# Predictions of a model fitted to DFT for materials that may not exist (not calculations)

We ran ML-DFT (r2SCAN) on Ga$_3$InS$_2$Se$_6$Tl$_4$ in Pm, No. 6 and found that its optical dielectric constant calculated with r2SCAN is 7.6.
We ran ML-DFT (r2SCAN) on an As$_{16}$Be$_8$SiSn$_7$(100) slab in I$\bar{4}$, No. 82 and found that its ionization potential is 5.1 eV.
We ran ML-r2SCAN+rVV10 on the (110) surface of LiRuMg2 in I-43m and found that its work function φ is 3.8 eV.
When a GeMg$_2$O$_6$W(10$\bar{1}$7) slab in R3, No. 146 is calculated with ML-r2SCAN+U, the surface energy per unit area is 0.9 J/m².